These calculated values have been blurred a little, so none is exact

{"formula": "monoclinic HfO2", "sg": "P21/c", "case": "Sr on Hf's site next to Ti on Hf's site", "xc": "approximate HSE06", "pairing energy (isolated defects minus complex) for Fermi energy at the conduction band edge [eV]": -0.7}
{"formula": "bixbyite scandia", "case": "Al_i migration, q = +3", "xc": "approximate HSE06", "energy barrier for three-dimensional migration [eV]": 1.63}
{"formula": "zinc-blende boron nitride", "case": "substitutional Mg on the B site adjacent to a H interstitial", "xc": "approximate HSE06", "pairing energy (isolated defects minus complex) for Fermi energy at mid-gap [eV]": 1.97}
{"formula": "diamond cubic silicon", "case": "substitutional Ga dopant adjacent to a substitutional Ga dopant", "xc": "approximate HSE06", "pairing energy (isolated defects minus complex) for (Ga_Si–Ga_Si)^2- formed from Ga_Si^1- + Ga_Si^1- [eV]": -0.38}
{"formula": "cubic gallium arsenide", "case": "substitutional Mg on the Ga site adjacent to substitutional Te on the As site", "xc": "approximate HSE06", "pairing energy (isolated defects minus complex) for neutral pair from neutral constituents [eV]": 2.29}
{"formula": "cubic diamond (carbon)", "case": "substitutional P dopant adjacent to a substitutional S dopant", "xc": "approximate HSE06", "remark": "P_C–S_C(+3) may not be converged", "triple donor level (3+/2+) above Ev [eV]": 1.12}
{"formula": "α-quartz silica", "sg": "#154", "case": "substitutional B on the Si site", "xc": "approximate HSE06", "donor level (1+/0) above Ev [eV]": 0.28}
{"formula": "sinoite (disilicon dinitride oxide)", "case": "O on the N site adjacent to a vacancy on the N sublattice", "xc": "approximate HSE06", "transition level (2+/0) above Ev [eV]": 2.14}
{"formula": "beta-gallium(III) oxide", "sg": "#12", "case": "substitutional Cl on the O site adjacent to substitutional Hf on the Ga site", "xc": "approximate HSE06", "pairing energy (isolated defects minus complex) for neutral pair from neutral constituents [eV]": -1.45}
{"formula": "wurtzite gallium nitride", "case": "Ge_i migration, q = +2", "xc": "approximate r2SCAN", "2D migration barrier in the (0 0 1) plane [eV]": 0.83}
{"formula": "zircon-type hafnium silicate", "case": "W_i migration, q = +6", "xc": "approximate r2SCAN", "migration energy (Em) parallel to [0 0 1] [eV]": 1.1}
{"formula": "HZO", "sg": "#7", "case": "substitutional Al on the Zr site adjacent to substitutional W on the Hf site, chemically ordered alloy", "xc": "approximate HSE06", "remark": "some electrons of Al_Zr–W_Hf(-4) may be the host's own", "transition level (3-/4-) below Ec [eV]": -0.09}
{"formula": "SiGe", "sg": "F-43m", "case": "C migration by the interstitial mechanism, ordered zinc-blende, charge 0", "xc": "approximate HSE06", "energy barrier for three-dimensional migration [eV]": 1.34}
{"formula": "bixbyite In2O3", "sg": "Ia-3", "case": "Hf on In's site next to interstitial O", "xc": "approximate HSE06", "transition level (1+/1-) above Ev [eV]": 2.28}
{"formula": "baddeleyite (zirconium dioxide)", "case": "vacancy on the O sublattice adjacent to a H interstitial", "xc": "approximate HSE06", "remark": "the atom fills the vacancy", "pairing energy (isolated defects minus complex) for Fermi energy at mid-gap [eV]": 0.22}
{"formula": "rutile titanium dioxide", "case": "Ru_i migration, q = +4, unpaired electrons: 2", "xc": "approximate HSE06", "remark": "r2SCAN's barrier changed by -0.53 eV from the smaller supercell to the larger, so it may not be converged in the cell's size", "2D migration barrier in the (0 0 1) plane [eV]": 2.47}